Estimated by a model fitted to DFT

At the ML-HSE06 level, the strontium–carbon complex (SrB–CN) in h-BN in #194 (remark: shallow levels aren't counted) shows an E(2+/+) - E_VBM of 0.55 eV.

According to estimated HSE06, the indium–chlorine complex (InZr–ClO) in m-ZrO2 (remark: shallow levels aren't counted) has an E(-/2-) - E_VBM of 4.99 eV.

At the estimated HSE06 level, the strontium–carbon complex (SrTi–CO) in anatase TiO2 (remark: shallow levels aren't counted) shows an E(4+/2+) - E_VBM of 2.75 eV.

At the ML-HSE06 level, the tin–beryllium complex (SnSi–BeSi) in beta-Si3N4 (remark: shallow levels aren't counted) shows an E(-/2-) - E_VBM of 1.57 eV.

According to estimated HSE06, a vanadium dopant on a silicon site next to a titanium dopant on a silicon site in 4H-SiC in #186 (remark: shallow levels aren't counted) has an E(0/-) - E_VBM of 1.99 eV.

At the ML-predicted HSE06 level, Ge on Al's site next to Sr on Al's site in alpha-Al2O3 in R-3c (remark: shallow levels aren't counted) shows an E(0/2-) - E_VBM of 6.05 eV.